Rough figures, taken from calculations and perturbed at random.

Q: What is the approximate HSE06 E_bind (energy released on pairing) for neutral pair from neutral constituents for Zn on Si's site next to interstitial H in diamond cubic Si (Fd-3m)? A: about 2.19 eV.
According to approximate HSE06, the E_bind (energy released on pairing) for neutral pair from neutral constituents for the F_{O}–Ge_{Zr} complex in monoclinic zirconia (#14) equals about 1.4 eV.
At the approximate r²SCAN+rVV10 with HSE06 band edges level, the VBM of the bottom layer relative to the top layer for a BiITe/WS2 van der Waals heterostructure (remark: this method failed a lab check: barrier for holes) is 0.17 eV.
Within the approximate r2SCAN approximation, the metastable trap level Et − Ev (−/2−) for the Y_{Hf}–Li_{i} complex in monoclinic hafnium oxide (#14) (remark: some electrons of Y_Hf–Li_i(-2) may be the host's own) takes the value 4.43 eV.
For the H_{i}–H_{i} complex in rhombohedral lanthanum aluminate, we find the approximate HSE06 E_bind (energy released on pairing) for H_{i}^- + H_{i}^+ ⇌ (H_{i}-H_{i})^0 to be about 2.0 eV.
Approximate r2SCAN | Va_{Y}-mediated La_{Y} diffusion in yttrium oxide (#206, bixbyite, -3 charge state) | energy barrier for three-dimensional migration | about 2.68 eV
